ML estimates for known or invented materials (not first-principles results):

Crystal, Symmetry, Method, Vibrational free energy (1000 K) [meV/atom]
Sr4GeClF9, P-6, ML-r2SCAN, -340
Sr7Ag2P4Rh5, Fddd, ML-r2SCAN, -438
CaYCuO3Cl, P4/nmm, ML-r2SCAN, -281
BeMnRu2, I4mm, ML-r2SCAN, -287
SbAl3, R-3m, ML-r2SCAN, -371
Al2HgTe4, I-4, ML-r2SCAN+rVV10, -475
NiCuF4, C2/c, ML-r2SCAN, -270
YCuTe2, R3m, ML-r2SCAN+rVV10, -484
CaCr2, P6/mmm, ML-r2SCAN, -399
Cu3Fe3Be3Si2, R-3m, ML-r2SCAN, -253
Ra3TaP3O, Pnma, ML-r2SCAN+rVV10, -434
MnLuF6, I4/mmm, ML-r2SCAN+U, -312